# ML estimates for known or invented materials (not calculations)

Formula  Theory  Interfacial energy [J/m2]
Ca/AlGaSb2 (001) stack  ML-r2SCAN  -2.77